Estimated by a model fitted to DFT

Compound & Space group & System & Functional & Result \\
\hline
monoclinic HfO2 & P21/c & Ba on Hf's site next to Ni on Hf's site & ML-estimated HSE06 & binding energy of the complex (Ba$_{Hf}^{2-}$ + Ni$_{Hf}^{0}$ ⇌ (Ba$_{Hf}$-Ni$_{Hf}$)$^{2-}$, energy cost of separating the pair) 1.44 eV \\
3C-SiC & No. 216 & Ca at the C position complexed with P at the C position & estimated HSE06 & binding energy of the complex (Ca$_{C}^{+}$ + P$_{C}^{+}$ ⇌ (Ca$_{C}$-P$_{C}$)$^{2+}$, energy cost of separating the pair) -0.02 eV \\
AlN & - & Ta at the Al position complexed with Ti at the Al position & estimated HSE06 & binding energy of the complex (neutral pair from neutral constituents, energy cost of separating the pair) 0.85 eV \\
zinc-blende BN & - & Y at the B position complexed with a C interstitial & estimated HSE06 & binding energy of the complex (Y$_{B}^{0}$ + C$_{i}^{2+}$ ⇌ (Y$_{B}$-C$_{i}$)$^{2+}$, energy cost of separating the pair) 1.28 eV \\
low quartz (SiO$_2$) & - & As at the Si position complexed with a C interstitial & ML-HSE06 & binding energy of the complex (As$_{Si}^{0}$ + C$_{i}^{0}$ ⇌ (As$_{Si}$-C$_{i}$)$^{0}$, energy cost of separating the pair) 2.51 eV \\
β-Ga$_2$O$_3$ & - & Y at the Ga position complexed with a N interstitial & ML-estimated HSE06 & binding energy of the complex (E$_F$ = E$_v$ + E$_g$/2, energy cost of separating the pair) 0.13 eV \\
Si & - & substitutional Au complexed with a Cu interstitial & surrogate HSE06 & binding energy of the complex (Au$_{Si}^{-}$ + Cu$_{i}^{0}$ ⇌ (Au$_{Si}$-Cu$_{i}$)$^{-}$, energy cost of separating the pair) 1.16 eV \\
theta-Al$_2$O$_3$ & - & As at the O position complexed with La at the Al position & ML-HSE06 & binding energy of the complex (neutral pair from neutral constituents, energy cost of separating the pair) 0.4 eV \\